Source of all values: a machine-learned model estimating the named method's output, not calculations or measurements. Some random noise has been added.

Our surrogate r2SCAN estimate of the energy of segregation (dopant at the optimal interface site minus dopant in the semiconductor) for an interface between Rh2P and SiGe(110) containing the Ni interstitial (remark: an idealized interface) is -2.0 eV.
This section concerns one Pt atom in an interstitial position sitting between the Ta5Si3 film and the Si(111) surface (remark: an idealized interface), whose dopant segregation energy (best interface site relative to the semiconductor interior, negative if the interface is preferred) in surrogate r2SCAN is -2.45 eV.
For a single S atom replacing Si at the buried interface of amorphous Ga2O3-covered Si3Ge(001) (remark: an idealized interface; a learned potential made the glass), the surrogate r2SCAN dopant segregation energy is -2.4 eV.
For interstitial Cr at the junction of Fe3Si and Si(111) (remark: an idealized interface), we find the surrogate r2SCAN segregation energy (energy change on moving the dopant from inside the semiconductor to its most stable interface site) to be -2.94 eV.
Checked the surrogate r2SCAN interface segregation energy (lowest-energy interface site minus semiconductor bulk site) for interstitial Na at the interface between amorphous Hf2La2O7 and Si(001) (remark: an idealized interface; a learned potential made the glass) and got about -3.0 eV.
